Neither calculated nor measured, every value below is a machine-learned model's estimate of what the named method would find. Some random noise has been added.

Checked the ML-predicted HSE06 total association energy (energy released when the vacancy and all dopants come together, all species neutral) for a vacancy decorated with one Bi and two Mg on adjacent substitutional sites in germanium and got 4.5 eV.
For the TeBeV cluster in Ge, ML-predicted HSE06 gives the vacancy-dopant cluster binding energy (amount by which the neutral cluster lies below all its isolated neutral parts) as 3.1 eV.
The table lists the ML-predicted HSE06 interstitial-to-cluster binding energy for Si containing an interstitial S atom attached to a vacancy decorated with four In on adjacent substitutional sites (remark: all defects neutral) as 4.2 eV.
As for the nearest-neighbour pair of the Si_Ge substitutional defect and a single Fe interstitial in Ge, the complex binding energy (sum of the two neutral formation energies minus that of the neutral pair) with ML-predicted HSE06 comes out at 0.3 eV.
ML-predicted HSE06 predicts the cluster binding energy (isolated neutral vacancy and dopants minus the neutral cluster) for a cluster of one C and two Ga substituted next to a vacancy in Ge to be about 1.3 eV.
The ML-predicted HSE06 result for the binding energy (energy released when two neutral defects form a neutral pair) of SiGe, ordered as zinc blende (the real alloy is random) with Ga on the Ge sublattice sitting right next to the Cu_Si substitutional defect is 0.2 eV.
The ML-predicted HSE06 value of the defect binding energy (pair and separate parts all uncharged, positive means bound) for the first-neighbour pair formed by a single Br atom replacing Ge and an extra Al atom between lattice sites in SiGe (F-43m) is about 2.88 eV.
